crystal & space group & case & theory & result \\
\hline
Cu2Cr3TaS8 & P-1 & at 300 K & ML-r2SCAN & monoisotopic lattice thermal conductivity 6.2 W m-1 K-1 \\
CsMnFeGe3Br11 & P2/m & T = 300 K & ML-r2SCAN+U+rVV10 & monoisotopic lattice thermal conductivity 0.48 W m-1 K-1 \\
Ba5La2B3O14 & Pbca & - & ML-r2SCAN & average LTC at 300 K excluding isotope scattering, from r2SCAN Boltzmann transport calculations 0.95 W m-1 K-1 \\
C14H9Cl2NO & P21 & - & ML-r2SCAN & average LTC at 300 K excluding isotope scattering, from r2SCAN Boltzmann transport calculations 1.39 W m-1 K-1 \\
Zr2Se(PSe4)2 & C2/m & at 300 K & ML-r2SCAN & monoisotopic lattice thermal conductivity 1.01 W m-1 K-1 \\
disodium hexabromoplatinate (Na2PtBr6) & Fm-3m & T = 300 K & ML-r2SCAN+rVV10 & monoisotopic lattice thermal conductivity 0.62 W m-1 K-1 \\
potassium metaplumbate (K2PbO3) & Pmmn & T = 300 K & ML-r2SCAN & monoisotopic lattice thermal conductivity 2.03 W m-1 K-1 \\
K2NiF4-type dipotassium tetrafluorozincate & - & T = 300 K & ML-r2SCAN & monoisotopic lattice thermal conductivity 2.25 W m-1 K-1 \\